At the ML-r²SCAN+rVV10 with HSE06 band edges level, V2O5(001) on a Si2N2O(010) substrate shows a valence offset (film less substrate) of -1.42 eV.